Machine-learning estimates, not calculations

1. hexagonal Tb (10-10)/cubic MgO (100) interface: ML-r2SCAN+rVV10 (remark: this method failed a lab check: work of separation) work of separation 0.91 J/m2
2. cubic ScPd3 (110)/tetragonal BaZrN2 (001) interface: ML-r2SCAN+rVV10 (remark: this method failed a lab check: work of separation) work of separation 1.58 J/m2
3. orthorhombic CoB (110)/monoclinic Ni3Sn4 (001) interface: ML-r2SCAN+rVV10 work of separation 3.34 J/m2
4. Mg (0001)/C54-structured TiSi2 (001): ML-r2SCAN+rVV10 (remark: this method has passed no lab check, and failed one on pairs that react) work of separation 1.69 J/m2
5. trigonal BaMg2Bi2 (0001)/hexagonal LiNbO2 (0001) interface: ML-r2SCAN+rVV10 work of separation 0.6 J/m2
6. Pnma MoGe2(001) on R-3m Tl2O(0001): ML-r2SCAN+rVV10 (remark: this method failed a lab check: work of separation) work of separation 1.13 J/m2
7. cubic Pt (111)/monoclinic SrGa4O7 (100) interface: ML-r2SCAN+rVV10 (remark: this method failed a lab check: work of separation) work of separation 2.09 J/m2
8. cubic YZn (110)/monoclinic MgWO4 (110) interface: ML-r2SCAN+rVV10 (remark: this method failed a lab check: work of separation) work of separation 2.2 J/m2
9. orthorhombic NiSi (001)/hexagonal NbGe2 (10-11) interface: ML-r2SCAN+rVV10 work of separation 2.98 J/m2
10. P4/mmm CuAu(101) on P41212 Ti5Si4(001): ML-r2SCAN+rVV10 work of separation 3.08 J/m2
11. orthorhombic Nb5B6 (010)/tetragonal In (101) interface: ML-r2SCAN+rVV10 work of separation 2.92 J/m2
12. orthorhombic NiGe (101)/hexagonal NbAu2 (10-11) interface: ML-r2SCAN+rVV10 work of separation 2.88 J/m2
13. Pm-3m TmMg(100) on Pmmn Cu3Al(001): ML-r2SCAN+rVV10 work of separation 2.94 J/m2
14. hexagonal Zr3Al3C5 (0001)/hexagonal MgTe (10-10) interface: ML-r2SCAN+rVV10 (remark: this method failed a lab check: work of separation) work of separation 0.93 J/m2
15. hexagonal MoP (0001)/cubic Pd (111) interface: ML-r2SCAN+rVV10 work of separation 4.74 J/m2
16. hexagonal Zr (0001)/orthorhombic AgCd2GaS4 (100) interface: ML-r2SCAN+rVV10 (remark: this method failed a lab check: work of separation) work of separation 2.71 J/m2